Approximate values: calculated results with some random noise added.

Property: work of separation W_sep without relaxation; system: crystalline AlRu on amorphous HfO2 with 4.5 O/nm² between them (remark: a learned potential made the glass); approximate r²SCAN value: 3.1 J/m^2.
For the work of separation W_sep without relaxation for the a-Al2O3–crystalline TaTiN2 interface, interfacial oxygen 4.5 nm⁻² (remark: a learned potential made the glass), the approximate r²SCAN value is 4.2 J/m^2.
The predicted ideal work of separation (unrelaxed) for a ZrN(100) contact to ML WSe2, using approximate r2SCAN+rVV10, is 1.07 J/m^2.
Approximate r2SCAN+rVV10 ideal work of separation (unrelaxed) for an Ag(111) contact to ML phosphorene: about 0.9 J/m^2.
For the work of separation W_sep without relaxation of the a-SiO2–W3Cr interface (remark: a learned potential made the glass), approximate r²SCAN yields about 2.41 J/m^2.
